Properties predicted by machine learning for known or invented materials:

[ML-r2SCAN] La4Mg3Ti12Al12Zn in P4/mmm: Q_LSP (−ε′/ε″) at 633 nm = 0.1
[ML-r2SCAN] Ba2Ni2In in P4/mbm: Q_LSP (−ε′/ε″) at 633 nm = 0.3